Approximate values from a learned model for materials that may not exist:

## monoclinic AlBa3LuO8Ti (space group Pc)
ML-HSE06 hybrid DFT results
predicted energy gap: 5.02 eV

## trigonal MoNb4O20Sr7 (space group P3m1)
ML-DD-RSH-CAM with spin-orbit coupling results
predicted energy gap: 5.25 eV

## cubic H6Rb2Si (space group Fm-3m)
ML-HSE06 hybrid DFT results
predicted energy gap: 3.24 eV

## Zn6SO8 (space group Ibca)
ML-HSE06 hybrid DFT results
predicted energy gap: 2.71 eV

## Ba2Be2H6NO (space group C222)
ML-HSE06 hybrid DFT results
predicted energy gap: 3.61 eV

## tetragonal ordered HfTa0.5Nb1.5Te1.5Se4.5 (space group P4/mmm)
ML-HSE06 hybrid DFT results
predicted energy gap: 0.00 eV

## tetragonal Cd4O5Sr (space group I4/mmm)
ML-HSE06 hybrid DFT results
predicted energy gap: 1.18 eV

## tetragonal CuPt9Sn2 (space group P4/mmm)
ML-HSE06 hybrid DFT results
predicted energy gap: 0.00 eV

## Sr2HfNb2N2 (space group Pnma)
ML-HSE06 hybrid DFT results
predicted energy gap: 0.00 eV

## orthorhombic Ca3MoO5 (space group Imma)
ML-HSE06 hybrid DFT results
predicted energy gap: 1.38 eV

## rhombohedral I6InK2La (space group R3)
ML-HSE06 hybrid DFT results
predicted energy gap: 3.34 eV

## tetragonal germanium monoxide (GeO) (space group P4/nmm)
ML-GW (G₀W₀@HSE06) results
predicted energy gap: 1.72 eV